CaNi3Ga2 (P6/mmm) by ML-DFT-r2SCAN => logarithmic derivative of the magnetic moment with respect to volume 3.87
Ti3O3N2 (Cmc21) by ML-DFT-r2SCAN => h⁺ polaron eff. mass 1.93 m_0